Machine-learning estimates for known or invented materials (not simulated directly)

When the (201) surface of MoAuAl2 (P4/mmm) is calculated with ML-RPBE, the energy of carbon adsorption with the revised Perdew–Burke–Ernzerhof (RPBE) functional is 2.17 eV.

We ran ML-DFT (r2SCAN) on the (010) facet of Ni2Ir2Cs2GeSiAs2 (C2, monoclinic) and found that its ΔE_S* (r2SCAN) is -0.98 eV.

When the (102) facet of Rh6VGe (P4/mmm, tetragonal) is calculated with an ML model of the study of adsorption in HSE06 (starting from r2SCAN's structures), the ΔE_H* (HSE06) is -0.87 eV.

When the (10-10) facet of Al3RuNb2 (P63/mmc, hexagonal) is calculated with ML-DFT (r2SCAN), the ΔE_Cl* (r2SCAN) is -2.39 eV.

When the (11-21) facet of BiInAg6 (P-6m2, hexagonal) is calculated with ML-BEEF-vdW, on RPBE's structures, the BEEF-vdW oxygen adsorption energy E_ads is 1.17 eV.

When the (001) facet of NiCaLa (P21/m, monoclinic) is calculated with ML-DFT (r2SCAN), the ΔE_H* (r2SCAN) is -0.76 eV.

When the (100) surface of V5Zn (C2/m) is calculated with an ML model of the study of adsorption in HSE06+D4 (starting from r2SCAN's structures), the E_ads(N) from HSE06+D4 is -3.26 eV.

When the (012) facet of Pd3PtSi4 (P21/m, monoclinic) is calculated with an ML model of the study of adsorption in HSE06 (starting from r2SCAN's structures), the E_ads of CO (HSE06) is -0.66 eV.